Estimated by a model fitted to DFT

SrZrO₃(100) [Pm-3m] covered by V₅Si₃(100) [I4/mcm] was studied in ML-estimated r2SCAN+rVV10 (remark: this method failed a lab check: work of separation), where its W_sep equals 2.38 J m⁻². Fm-3m CoSi2(111) on P63/mmc Pm(0001) was studied in ML-estimated r2SCAN+rVV10, where its W_sep equals 4 J m⁻². P63/mmc MnAs(10-11) on Imma Ca3GeO(121) was studied in ML-estimated r2SCAN+rVV10 (remark: this method failed a lab check: work of separation), where its W_sep equals 1.47 J m⁻². Pm-3m TbMg(100) on P4/nmm InBi(001) was studied in ML-estimated r2SCAN+rVV10, where its W_sep equals 2 J m⁻². Within ML-estimated r2SCAN+rVV10, MnP-type PtSi(111) covered by Ni(001) (remark: this method has passed no lab check, and failed one on pairs that react) is found to have a W_sep of 3.75 J m⁻². Within ML-estimated r2SCAN+rVV10, Ir₃Ge₇(100) [Im-3m] covered by Hf(0001) [P6₃/mmc] is found to have a W_sep of 3.71 J m⁻². P63/mmc PdTe(0001) on R-3 La4Ti3O12(0001) was studied in ML-estimated r2SCAN+rVV10 (remark: this method failed a lab check: work of separation), where its W_sep equals 0.79 J m⁻². Within ML-estimated r2SCAN+rVV10, TbNiSb(110) [F-43m] covered by LaH₂(110) [Fm-3m] (remark: this method failed a lab check: work of separation) is found to have a W_sep of 1.62 J m⁻². Fm-3m ZrC(100) on Fm-3m LaH2(111) was studied in ML-estimated r2SCAN+rVV10, where its W_sep equals 1.88 J m⁻². GaN(100) [F-43m] covered by Co₂Al₉(001) [P2₁/c] was studied in ML-estimated r2SCAN+rVV10 (remark: this method failed a lab check: work of separation), where its W_sep equals 4.17 J m⁻². Within ML-estimated r2SCAN+rVV10, ZrRu(110) [Pm-3m] covered by Nb₅Se₄(110) [I4/m] is found to have a W_sep of 2.28 J m⁻². SrMg₂Bi₂(10-11) [P-3m1] covered by Ta₃S₂(010) [Aem2] was studied in ML-estimated r2SCAN+rVV10 (remark: this method failed a lab check: work of separation), where its W_sep equals 0.56 J m⁻².